# A fitted model's guesses for possibly hypothetical materials (not calculations)

| crystal | symmetry | case | theory | remark | result |
|---|---|---|---|---|---|
| Ti-V-Ga-Tc compound TiVGa2Tc4 | Fm-3m, #225 | (2 2 1) slab | ML-r²SCAN | - | surface energy per unit area 2.58 J/m2 |
| Sc5Si3/ZnTe(110) Schottky contact | - | - | ML-r2SCAN with HSE06 band edges | this method failed a lab check | n-type barrier height 0.76 eV |
| Gd(OH)2Cl | P21/m | - | ML-r2SCAN and r2SCAN+rVV10 | - | static dielectric constant 9.8 |
| Sc-Pd-Ga compound Sc3PdGa2 | P4/mmm, #123 | - | ML-r²SCAN | - | estimated VBM–CBM gap 0.00 eV |
| magnesium nitride (Mg4N5) | I4/m, #87 | (0 0 1) slab | an ML model of the study of adsorption in HSE06 (starting from r2SCAN's structures) | - | DFT-HSE06 adsorption energy of atomic oxygen 0.72 eV |
| K-Au-Ga compound KAu4Ga4 | P4_2/nmc, #137 | (1 0 1) slab | ML-r2SCAN+rVV10 | - | surface energy per unit area 0.78 J/m2 |
| rubidium magnesium telluride (Rb2MgTe2) | Ibam, #72 | (1 2 1) slab, from the bulk band edges | ML-HSE | - | ionization potential 4.36 eV |
| a-Ge23Sb50Te9S18 | - | - | ML-r2SCAN with HSE06's shift | a learned potential made the glass; this method failed a lab check | estimated Tauc gap energy ET 0.28 eV |
| scandium copper bismuth selenide (ScCuBiSe) | C2, #5 | - | ML-GGA-PBEsol | - | shear modulus G 23.8 GPa |
| neodymium gold sulfide (NdAuS2) | P2_1/c, #14 | native gold interstitial | ML-HSE | further charges may be stable; 4f levels left out | (-1/0) level relative to the valence band maximum 1.68 eV |
| hafnium tin oxide (Hf4SnO6) | I4/mmm, #139 | - | ML-r²SCAN | - | shear modulus G 74 GPa |
| Pt(100)/monolayer Bi2Te3 | - | - | ML-r2SCAN+rVV10 with HSE06 band edges | this method failed a lab check | n-type barrier height -0.44 eV |
| Ag2SnTe2Se | Cmc2_1, #36 | interstitial hydrogen, in the growth regime where the defect forms most readily | ML-r2SCAN+rVV10 with HSE06 band edges | further charges may be stable | defect formation energy at mid-gap 1.33 eV |
| Y2SiTe | I41/amd | (001) surface | ML-r²SCAN | - | WF 3.97 eV |
| aluminum bismuth phosphide (Al2BiP) | I-42d, #122 | (1 1 0) slab | ML-r2SCAN+rVV10 | - | ionization potential 5.14 eV |
| actinium plutonium oxide (Ac6PuO12) | R-3, #148 | - | ML-r²SCAN | - | mh* 13.8 m_0 |
| BaY2Zr18Ir2Pt | Cm | - | ML-r²SCAN | - | ΔEf -0.24 eV atom⁻¹ |
| a-(La2O3)0.56(Al2O3)0.32(Ga2O3)0.12 | - | - | ML-r2SCAN+rVV10 | a learned potential made the glass | energy of formation -3.40 eV atom⁻¹ |
| MgFeTiO4 | P4122 | at 300 K | ML-r2SCAN+U | - | κL (isotopically pure) 11.8 W/(m K) |
| lutetium nickel oxide (Lu2NiO5) | C2/c, #15 | - | ML-r2SCAN+U | - | estimated VBM–CBM gap 0.90 eV |
| ZnS(110) (F-43m)/ZnCr2O4(100) (Fd-3m), lattice match 2 | - | - | ML-r2SCAN+rVV10 with HSE06 band edges | - | band offset VBM(ZnS) − VBM(ZnCr2O4) 0.72 eV |
| junction between SrHf0.5Ti0.5O3 and PbSnO3 on NdScO3(001) | - | - | an ML model of a dielectric-dependent hybrid + spin-orbit coupling | this method failed a lab check | band offset CBM(PbSnO3) − CBM(SrHf0.5Ti0.5O3) -0.85 eV |
| α-Na2NpO4 | - | neutral vacant oxygen site, O-rich conditions | ML-r²SCAN | - | defect formation energy 3.85 eV |
| Sc-Zr-Sn compound Sc3ZrSn2 | P-4m2, #115 | - | ML-r²SCAN | - | free-carrier plasma frequency 2.24 eV |